Calculated results with some random noise added

Q: What does approximate HSE06 give for the Ca_Hf-Zr_Hf pair in monoclinic HfO2?
A: The binding energy for Ca_Hf(-2) + Zr_Hf(0) → Ca_Hf–Zr_Hf(-2) is 0.15 eV.